crystal & space group & theory & modulus of elasticity in tension [GPa] \\
\hline
MgScAlGe2Te7 & Pmn21 & ML-r2SCAN & 30.1 \\
MgRuB$_4$ & P6/mmm, #191 & ML-r2SCAN & 351 \\
Gd$_3$AlSi$_2$ & Cmcm, #63 & ML-r2SCAN+rVV10 & 131 \\
Sr$_4$Hf$_2$Ta$_9$Fe$_{10}$Sb$_{11}$S$_4$ & I-4m2, #119 & ML-r2SCAN & 150 \\
Pu$_6$Al$_2$Sn$_4$IrPt$_3$ & P321, #150 & ML-r2SCAN & 100 \\
La2CuTe & Cmcm & ML-r2SCAN & 55 \\
Na$_5$PH$_2$ & Cmmm, #65 & ML-r2SCAN+rVV10 & 34.0 \\
Hf$_2$TiGeO$_8$ & I-42m, #121 & ML-r2SCAN & 149 \\
KCO$_2$ & P4/nmm, #129 & ML-r2SCAN+U & 37.2 \\
Mg2Cu2Pd6Ru & P2/m & ML-r2SCAN & 146 \\
Cu$_2$Ni$_3$O$_5$ & C2/m, #12 & ML-r2SCAN+U & 211 \\
Pm$_4$HgSe$_3$ & I4/mmm, #139 & ML-r2SCAN & 99 \\
Pt$_{15}$ZnSi$_8$ & I-4m2, #119 & ML-r2SCAN & 170 \\
Ir$_3$O$_8$ & Cmmm, #65 & ML-r2SCAN & 253 \\
Ba$_2$SmO$_3$ & Immm, #71 & ML-r2SCAN+rVV10 & 131 \\
Sc$_3$N$_2$S & P-3m1, #164 & ML-r2SCAN & 293 \\